{"compound": "P4₂/nmc Zn₃P₂(100)/Fm-3m PbTe(110)", "method": "ML-r2SCAN+rVV10 with HSE06 band edges", "valence offset (film less substrate) [eV]": 0.28}